Estimates, from a fitted model

# ML-estimated formation enthalpy [eV atom⁻¹]; ML-estimated melting point [K]; ML-estimated thermal conductivity k [W/(cm K)]; ML-estimated bulk modulus B [GPa]
HfAl0.9Zn2.1: -0.40, 1500, 0.459, 110
H14Mg3Sr4: -0.47, 1100, 0.0471, 44
K3Se3Sn: -1.16, 960, 0.0080, 17
Mg3Yb: -0.10, 950, 0.416, 35
MoNaO4: -2.00, 850, 0.0238, 39
N1.0494NbTi0.0106: -1.16, 2800, 0.58, 300
KMgAsH12O10: -1.38, 630, 0.0121, 29
HfIr: -0.98, 3100, 0.415, 210
NiO4Tl2: -0.94, 1300, 0.0258, 150
Mg3BaSiN4: -1.14, 1800, 0.0290, 110
Ta0.25Nb0.75Cl5: -1.41, 510, 0.0096, 11
MnFe (Pm-3m): -0.02, 1700, 0.305, 140
As2S6Zn: -0.27, 720, 0.0243, 18
HfAl0.6Zn2.4: -0.35, 1400, 0.294, 110
Mn3.01Ge0.99: -0.14, 1400, 0.095, 66
MoHO4: -1.59, 600, 0.0248, 29
Cd2Co3I10: -0.46, 750, 0.0093, 17
SbP (antimony phosphide): -0.04, 920, 0.092, 42
Ce0.4Ho0.6: -0.06, 1300, 0.082, 30
I47Os17: -0.07, 750, 0.0198, 19
BaO6: -0.81, 610, 0.0108, 24
Ca5Sn3: -0.71, 1500, 0.0163, 39
LuO3Sc: -3.91, 2400, 0.0333, 180
Fe2O5Si: -2.21, 1700, 0.075, 160
ZnH8MoO8: -1.29, 530, 0.0126, 25
Co6.37Mo6.63: -0.03, 1700, 0.326, 250
Al2Te: -0.29, 1200, 0.228, 41
HfIn2: -0.27, 1400, 0.199, 90
Na3O3Sb: -1.73, 970, 0.0203, 38
H3LuO3: -2.07, 990, 0.0305, 76
SbO: -1.20, 1100, 0.0354, 38
cubic GaO8Re4 (F-43m): -1.50, 1700, 0.063, 250